Rough figures, taken from calculations and perturbed at random.

The valence band offset ΔEv (positive if lower in Si0.1875Ge0.75Sn0.0625) that approximate HSE06 + spin-orbit coupling assigns to the Ge/Si0.1875Ge0.75Sn0.0625 heterojunction grown on Ge(001) is 0.2 eV.
Turning to substitutional Ge on the Si site at the GaP/Si(001) interface (1.69×10¹⁴ cm⁻²), the approximate r²SCAN change in the band discontinuities (GaP minus silicon) amounts to about -0.02 eV.
Using approximate r2SCAN+rVV10 with HSE06 band edges, we find that the valence band offset ΔEv (positive if lower in GaTe) for GaTe on ZrS3 (remark: this method failed a lab check: barrier for holes) is about -1.2 eV.
Density functional theory with approximate r²SCAN puts the (0/1-) CTL above the VBM for a defect pair of phosphorus incorporated on the germanium sublattice and a vacant germanium site in α-quartz GeO2 (remark: the host may rearrange around P_Ge–v_Ge(0); P_Ge–v_Ge can rearrange into a lower defect) at about 2.4 eV.
The value we adopt for the approximate r2SCAN+rVV10 work of interfacial separation of a film of cubic Ta3Al2C(100) on α-Ti2Se(100) is about 3.9 J/m².
Checked the approximate r²SCAN free energy of grain boundary segregation for vanadium in the Ru matrix (T = 800 K) and got about -0.10 eV.
